# ML estimates for known or invented materials

K6TeO6 (space group R-3), neutral vacant oxygen site, O-rich by ML-r2SCAN -> defect formation energy 3.04 eV
Amm2 BaTiO3(010) on Fd-3m ZnAl2O4(110) by ML-r2SCAN+rVV10 with HSE06 band edges -> valence-band offset (BaTiO3 minus ZnAl2O4) 0.01 eV
CsAgF2 (space group P4/mmm), (111) surface by ML-r2SCAN+rVV10 -> surface energy γ 0.39 J/m^2
MoN on GaAs(001) by ML-r2SCAN -> interfacial energy -2.16 J/m^2